Task: estimate the ML-r2SCAN with HSE06 band edges result for the point defect Br<sub>O</sub> in Li<sub>2</sub>O<sub>2</sub> [P6<sub>3</sub>/mmc, #194] (remark: further charges may be stable).
Answer: charge-state transition level (+/0) referenced to the VBM 1.14 eV

Q: What does ML-DFT-HSE06 give for the point defect v<sub>C</sub> in C<sub>16</sub>H<sub>6</sub>O<sub>8</sub>Hf<sub>2</sub> [C2/m, #12] (remark: further charges may be stable)?
A: The charge-state transition level (+/0) referenced to the VBM is 0.31 eV.

Task: estimate the ML-DFT-HSE06 result for interstitial C in C14H10CuI2O5 [P-1] (remark: further charges may be stable).
Answer: charge-state transition level (+/0) referenced to the VBM 1.11 eV

Q: What does ML-DD-RSH-CAM give for the point defect Mg<sub>Li</sub> in LiInS<sub>2</sub> [R-3m, #166] (remark: further charges may be stable)?
A: The charge-state transition level (+/0) referenced to the VBM is 3.03 eV.

Q: What does ML-r2SCAN with HSE06 band edges give for the point defect Br<sub>O</sub> in Sr<sub>4</sub>Ni<sub>2</sub>O<sub>7</sub> [P2<sub>1</sub>/c, #14] (remark: further charges may be stable)?
A: The charge-state transition level (+/0) referenced to the VBM is 1.42 eV.

Task: estimate the ML-r2SCAN with HSE06 band edges result for the point defect N<sub>i</sub> in YWN<sub>3</sub> [P2<sub>1</sub>/m, #11] (remark: further charges may be stable).
Answer: charge-state transition level (+/0) referenced to the VBM 1.36 eV

Task: estimate the ML-r2SCAN with HSE06 band edges result for the point defect As<sub>S</sub> in Ag<sub>7</sub>TaS<sub>6</sub> [Pc, #7] (remark: further charges may be stable).
Answer: charge-state transition level (+/0) referenced to the VBM 0.24 eV

Q: What does ML-r2SCAN with HSE06 band edges give for N on S's site in CdBeS2 [Pna21] (remark: further charges may be stable)?
A: The charge-state transition level (+/0) referenced to the VBM is 0.56 eV.

Q: What does ML-DFT-HSE06 give for Zr on Sc's site in ScAlN2 [Pmc21] (remark: further charges may be stable)?
A: The charge-state transition level (+/0) referenced to the VBM is 3.71 eV.

Task: estimate the ML-r2SCAN with HSE06 band edges result for the point defect F<sub>O</sub> in CaSiO<sub>3</sub> [C2/c, #15] (remark: further charges may be stable).
Answer: charge-state transition level (+/0) referenced to the VBM 5.02 eV

Task: estimate the ML-r2SCAN with HSE06 band edges result for the point defect Si<sub>C</sub> in C<sub>10</sub>H<sub>8</sub>Cl<sub>2</sub>O<sub>4</sub> [P-1, #2] (remark: further charges may be stable).
Answer: charge-state transition level (+/0) referenced to the VBM 0.75 eV

Task: estimate the ML-r2SCAN with HSE06 band edges result for the point defect N<sub>O</sub> in Zn<sub>2</sub>InSbO<sub>6</sub> [C2/c, #15] (remark: further charges may be stable).
Answer: charge-state transition level (+/0) referenced to the VBM 0.76 eV

Q: What does ML-r2SCAN+rVV10 with HSE06 band edges give for the point defect H<sub>i</sub> in CdInAsS [R3m, #160] (remark: further charges may be stable)?
A: The charge-state transition level (+/0) referenced to the VBM is 0.91 eV.

Task: estimate the ML-DFT-HSE06 result for the point defect Br<sub>S</sub> in Ag<sub>2</sub>In<sub>2</sub>Se<sub>3</sub>S [C2, #5] (remark: further charges may be stable).
Answer: charge-state transition level (+/0) referenced to the VBM 1.13 eV

Q: What does ML-DFT-HSE06 give for the point defect Fe<sub>Ti</sub> in SrGa<sub>2</sub>Ti<sub>2</sub>O<sub>8</sub> [P2<sub>1</sub>/c, #14] (remark: further charges may be stable)?
A: The charge-state transition level (+/0) referenced to the VBM is 1.33 eV.

Q: What does ML-r2SCAN with HSE06 band edges give for the point defect Hf<sub>Al</sub> in BaAl<sub>2</sub>(P<sub>2</sub>O<sub>7</sub>)<sub>2</sub> [P-1, #2] (remark: further charges may be stable)?
A: The charge-state transition level (+/0) referenced to the VBM is 6.01 eV.

Task: estimate the ML-r2SCAN with HSE06 band edges result for the point defect v<sub>N</sub> in YGa<sub>4</sub>N<sub>5</sub> [Pmn2<sub>1</sub>, #31] (remark: further charges may be stable).
Answer: charge-state transition level (+/0) referenced to the VBM 2.38 eV

Q: What does ML-r2SCAN with HSE06 band edges give for the point defect O<sub>i</sub> in BaSrYNbO<sub>6</sub> [F-43m, #216] (remark: further charges may be stable)?
A: The charge-state transition level (+/0) referenced to the VBM is 0.91 eV.

Task: estimate the ML-r2SCAN with HSE06 band edges result for F on O's site in MgPdPt2O6 [Cmmm] (remark: further charges may be stable).
Answer: charge-state transition level (+/0) referenced to the VBM 1.29 eV

Task: estimate the ML-r2SCAN+rVV10 with HSE06 band edges result for the point defect Te<sub>i</sub> in Bi<sub>2</sub>Te<sub>3</sub> [R-3m, #166] (remark: further charges may be stable).
Answer: charge-state transition level (+/0) referenced to the VBM 0.41 eV

Task: estimate the ML-DFT-HSE06 result for the point defect Sb<sub>Te</sub> in AuAlTe<sub>2</sub> [Ibam, #72] (remark: further charges may be stable).
Answer: charge-state transition level (+/0) referenced to the VBM 0.10 eV

Q: What does ML-DFT-HSE06 give for the point defect Sn<sub>O</sub> in Ag<sub>2</sub>V<sub>4</sub>O<sub>11</sub> [C2/m, #12] (remark: further charges may be stable)?
A: The charge-state transition level (+/0) referenced to the VBM is 1.68 eV.

Task: estimate the ML-DD-RSH-CAM result for Zr on Y's site in Y3Cu3Sb4 [I-43d] (remark: further charges may be stable).
Answer: charge-state transition level (+/0) referenced to the VBM 0.54 eV

Q: What does ML-DFT-HSE06 give for the point defect O<sub>P</sub> in Na<sub>3</sub>BP<sub>2</sub> [P2<sub>1</sub>/c, #14] (remark: further charges may be stable)?
A: The charge-state transition level (+/0) referenced to the VBM is 1.88 eV.